Rough figures, taken from calculations and perturbed at random

* α-Al2O3, Ge on Al's site next to Zn on Al's site: approximate HSE06 energy of the 0/-2 transition above the valence band top 6.14 eV
* monoclinic HfO2, nearest-neighbor pair of an extra, interstitial lithium atom and silicon at a hafnium site: approximate HSE06 binding energy (positive if they attract) (Si_Hf(0) + Li_i(+1) → Si_Hf–Li_i(+1)) 0.95 eV